1. P42/mnm ZnF2(100) on Pmn21 Te2SO7(110): ML-r²SCAN+rVV10 with HSE06 band edges CBM of ZnF₂ relative to Te₂SO₇ -0.37 eV
2. orthorhombic SiSn₇Pd₁₆C₁₆ (Fdd2): ML-DFT (r2SCAN) imaginary relative permittivity (2nk) at 633 nm 15.0
3. orthorhombic Y₆ErAgS₁₂ (Pnma): ML-r²SCAN shifted to the HSE06 gap ideal PCE at 0.5 μm absorber thickness (direct transitions only) 23.7 %
4. hexagonal Ir₂Au₂SbP (P6̄m2): ML-r²SCAN+rVV10 lowest of the three principal unscreened plasma energies 3.68 eV
5. LiZnBO3 (P-1): ML-DFT (r2SCAN) Young's modulus of elasticity 105 GPa
6. tetragonal Ni₈Co (I4/mmm): ML-r²SCAN+rVV10 maximum local moment m_max 1.99 Bohr magnetons
7. monoclinic BaO₂H₂ (001) on top of rhombohedral KLuS₂ (0001): ML-r²SCAN+rVV10 with HSE06 band edges CBM of BaO₂H₂ relative to KLuS₂ 1.06 eV
8. Cu2InSbS4 (P-1): ML-r²SCAN+rVV10 energy separation between the two lowest conduction bands 0.34 eV
9. R3m BaTiO3(11-20) on Fm-3m PbSe(100), fit 3: ML-r²SCAN+rVV10 with HSE06 band edges CBM of BaTiO₃ relative to PbSe 0.49 eV
10. cubic Nb₃Zn₂N (P4₁32): ML-DFT (r2SCAN) imaginary relative permittivity (2nk) at 633 nm 26.0
11. film of cubic GeTe (110) on tetragonal TeO₂ (101): ML-r²SCAN+rVV10 interface dipole 0.47 eV
12. Y2V (Cmcm): ML-DFT (r2SCAN) stiffness matrix element C66 27.5 GPa
13. monoclinic Ca₂Mn₂Ga₃ (C2/m): ML-DFT (r2SCAN) maximum plasma energy ħω_p 3.35 eV
14. monoclinic MnCrTh₂S₆ (P2₁/c): ML-hybrid DFT (HSE06) optical polarizability 35.2 Å³ per formula unit
15. triclinic B₂₄H₂₄I₂S₂Ru₂ (P1̄): ML-r²SCAN+rVV10 shifted to the HSE06 gap ideal PCE at 0.5 μm absorber thickness (direct transitions only) 8.0 %
16. orthorhombic Bi₇AcO₁₂ (I2₁2₁2₁): ML-DFT (r2SCAN) polaron effective mass m_p* (holes) 5.0 mₑ